Sc2Zr6P9 (No. 162) / ML-r2SCAN / rigidity modulus: 71 GPa
KBa3PtO6 (No. 167) / ML-HSE06 / predicted band gap: 0.14 eV
RbZr2Se3 (No. 164) / ML-r2SCAN / bulk modulus: 61 GPa
a-PbO-La2O3-Y2O3-SiO2 (molar ratio 65.8:13:11.2:9.9) / ML-r2SCAN+rVV10 (remark: a learned potential made the glass) / Young's modulus of elasticity: 46.0 GPa
Al0.5Ga0.5As0.625Sb0.375/In0.4375Al0.5625As0.5Sb0.5 on InP(001) / ML-HSE06 + spin-orbit coupling (remark: this method failed a lab check) / conduction band offset ΔE_c (positive if lower in Al0.5Ga0.5As0.625Sb0.375): -0.02 eV
Ba3Hf in contact with alumina / ML-r2SCAN (remark: a learned potential made the glass; this method failed a lab check) / effective work function (EWF): 3.27 eV
In solute in Au at 600 K / ML-r2SCAN / Gibbs free energy of grain boundary segregation: -0.25 eV
CaInNbO5 (No. 15) / ML-r2SCAN / electronic dielectric constant: 4.19
La4PtPS2 (No. 10) / ML-r2SCAN+rVV10 / ΔE_f: -1.94 eV atom⁻¹
cubic gallium arsenide (111)A covered by trigonal BaMg2As2(0001), coincidence cell 2 / ML-r2SCAN+rVV10 with HSE06 band edges / valence band offset ΔE_v (positive if lower in GaAs): -0.54 eV
a-In2O3-SnO2-Al2O3-GeO2 (molar ratio 24.1:46.7:21.9:7.3) / ML-r2SCAN (remark: a learned potential made the glass) / low-frequency dielectric constant: 13.2
Ca3AlBi4N2 (P63/mmc), (10-13) surface / ML-r2SCAN / surface energy: 0.46 J/m^2
MoGaAl (No. 1), (010)-oriented surface / ML-r2SCAN / workfunction: 4.34 eV
MgSc7Ga2As14Ir7 (No. 99) / ML-r2SCAN / bulk modulus: 125 GPa
Ni(111) on B-ended ReB2(0001) (rhenium diboride structure) / ML-r2SCAN+rVV10 (remark: this method failed a lab check) / W_sep: 3.79 J/m^2
hexagonal molybdenum phosphide (0001) grown on tetragonal Nb3Si2(111) / ML-r2SCAN+rVV10 (remark: this method failed a lab check) / W_sep: 4.91 J/m^2